ML-r2SCAN+rVV10 predicts that the monoclinic ZnSiO3(100)/cubic RbI(100) interface, lattice match 3 (remark: this method failed a lab check) has a work of separation of 0.7 J/m².